Estimated by a model fitted to DFT

| Crystal | Functional | Remark | Work of separation [J/m²] |
|---|---|---|---|
| orthorhombic LaGaO3(100)/rhombohedral NdAlO3(10-14) interface | estimated r2SCAN+rVV10 | - | 3.3 |
| tetragonal NbAs(001)/cubic Nb3Pt(100) interface | estimated r2SCAN+rVV10 | - | 4.64 |
| R-3m NiBr2(0001) on R-3m RbLuS2(10-14) | estimated r2SCAN+rVV10 | - | 0.29 |
| hexagonal AlN(10-10)/orthorhombic KO(111) interface | estimated r2SCAN+rVV10 | - | 0.67 |
| Cmcm NbB(001) on Fm-3m ScSb(100) | estimated r2SCAN+rVV10 | - | 2.32 |
| P63/mmc TaS2(0001) on Ibam SiS2(010) | estimated r2SCAN+rVV10 | this method failed a lab check: work of separation | 0.22 |
| fcc Co(111)/β-WP2(010) interface | estimated r2SCAN+rVV10 | - | 2.78 |
| rhombohedral Sr2NBr(10-14)/half-Heusler LiZnN(110) interface | estimated r2SCAN+rVV10 | - | 0.96 |
| γ′-Cu3Al(001)/hexagonal NdGa2(0001) interface | estimated r2SCAN+rVV10 | - | 2.69 |
| antifluorite Mg2Si(111)/cubic GaAs(111)A interface | estimated r2SCAN+rVV10 | - | 1.13 |
| cubic AuZn(111)/cubic PtAl(111) interface | estimated r2SCAN+rVV10 | - | 2.89 |
| cubic NaCl(110)/orthorhombic CaZrO3(001) interface | estimated r2SCAN+rVV10 | - | 1 |
| I4/mcm TiSb2(112) on P63/mmc LiO(0001) | estimated r2SCAN+rVV10 | this method failed a lab check: work of separation | 1.66 |
| fluorite-type NiSi2(111)/CsCl-type LiTl(111) interface | estimated r2SCAN+rVV10 | - | 1.59 |
| scheelite-type HfGeO4(112)/Ti(0001) interface | estimated r2SCAN+rVV10 | this method failed a lab check: a work of adhesion's change between two substrates | 3.95 |
| Pm-3m MgAg(111) on Fm-3m VH2(110) | estimated r2SCAN+rVV10 | - | 2.06 |
| fluorite CaF2(110)/tetragonal MgH2(110) interface | estimated r2SCAN+rVV10 | - | 0.72 |
| P-6m2 ZrTe(11-20) on Fm-3m Na2O(111) | estimated r2SCAN+rVV10 | this method failed a lab check: work of separation | 1.27 |
| bcc Li(110)/CsCl-type YbPd(111) interface | estimated r2SCAN+rVV10 | - | 2.01 |
| Fd-3m TiW(110) [bcc (110)] on I4/mmm In(001) | estimated r2SCAN+rVV10 | - | 2.69 |
| B27-TiB(101)/hexagonal Nd(0001) interface | estimated r2SCAN+rVV10 | - | 2.94 |
| P63/mmc SrCuAs(0001) on I4/mmm Ba2PbO4(112) | estimated r2SCAN+rVV10 | - | 1.85 |
| rhombohedral Sb2TeSe2(0001)/cubic CdS(111)A interface | estimated r2SCAN+rVV10 | - | 0.28 |
| hexagonal Ru(0001)/tetragonal Y2BiO2(101) interface | estimated r2SCAN+rVV10 | - | 1.91 |